Within ML-r²SCAN+rVV10, Na$_2$Nb$_2$TeSe$_3$ [P$\bar{3}$1m, No. 162] is found to have a volume of 21 Å³ per atom. Na9Hf7Ga12O36 [C2/m] was studied in ML-DFT (r2SCAN), where its volume equals 13 Å³ per atom.